Estimates from a network trained on simulations for possibly hypothetical materials (not first-principles results).

At the ML-r²SCAN level, Y₁₄In₃C₁₇ (P-3) (remark: without LO-TO splitting) shows a top zone-centre optical mode of 1561 cm^-1. According to ML-r2SCAN+U, NaV(HPO₃)₂ (Cmc2₁) has a hole effective mass mh* of 5 m_0. According to ML-r2SCAN with hybrid band edges, 4H-SiC covered by amorphous Ge₀.₈Sc₀.₂O₁.₉ (remark: a learned potential made the glass; this method failed a lab check) has a conduction band offset (CBO, Ge₀.₈Sc₀.₂O₁.₉ relative to 4H-SiC) of 0.1 eV. At the ML-r2SCAN+rVV10 level, Cs₆LiZn₃Ge₆SbTe₁₇ (P6₃22) shows a predicted Eg of 1.3 eV. According to ML-r2SCAN+U, Li₄TiNb₄Ga₂O₁₁ (P-1) has a predicted Eg of 0.8 eV. At the ML-GW (G0W0@r2SCAN) level, Tm₃ScTe₆ (Ia-3) (remark: 4f levels left out) shows a predicted Eg of 1.9 eV. According to ML-r²SCAN, the (10-1) surface plane of MoOsRhAl₂Si (C2) has a work function Φ of 4.6 eV. According to ML-r²SCAN, the SiGe(110)/ScGa₂ interface has an interface energy per unit area of 0.6 J/m². According to ML-r2SCAN+rVV10 with HSE06 band edges, P-3m1 PtTe2(0001) on Pca21 ZrO2(100) (remark: this method failed a lab check) has an electron injection barrier of 1.9 eV. At the ML-r²SCAN level, ScPdAu (I4mm) shows an elastic shear modulus of 43 GPa. At the ML-GGA-PBEsol level, the (001) surface plane of Pt₂SrRu (P4/mmm) shows a work function Φ of 1.8 eV. According to ML-r2SCAN+rVV10, SrPt₃Ge₂ (P6/mmm) has a formation energy per atom of -0.7 eV/atom.